Machine-learning estimates, not calculations

## Im-3m Nb(110) on Pm-3n Nb3Ge(111)
surrogate r2SCAN+rVV10 results
work of separation: 3.89 J/m²

## R-3m B(11-20)/P-3m1 CaMg2As2(10-11)
surrogate r2SCAN+rVV10 results
work of separation: 1.34 J/m²

## Im-3m K(100)/R-3m Bi(0001)
surrogate r2SCAN+rVV10 results
work of separation: 0.58 J/m²

## Pnma Co2Si(101) on P-3m1 MgI2(0001)
surrogate r2SCAN+rVV10 results
remark: this method failed a lab check: work of separation
work of separation: 0.49 J/m²

## R-3 La4Ti3O12(0001)/P6_3/mmc MoSe2(0001)
surrogate r2SCAN+rVV10 results
work of separation: 0.46 J/m²

## Fm-3m PbSe(111)/P-6m2 GaSe(0001)
surrogate r2SCAN+rVV10 results
work of separation: 0.21 J/m²

## P6/mmm NbB2(10-11)/P6_3/mmc Ti2AlN(0001)
surrogate r2SCAN+rVV10 results
work of separation: 4.69 J/m²

## C2/m NbSb2(20-1)/Pnma Ni2Si(100)
surrogate r2SCAN+rVV10 results
work of separation: 2.58 J/m²